{"formula": "Ca2N3Sb", "sg": "No. 64", "xc": "ML-r2SCAN meta-GGA", "vibrational free energy (200 K) [meV/atom]": 49}
{"formula": "SnAs4Te7", "sg": "P-3m1", "xc": "ML-r2SCAN shifted to the HSE06 gap with spin–orbit coupling", "direct absorption at 589 nm [per μm]": 86}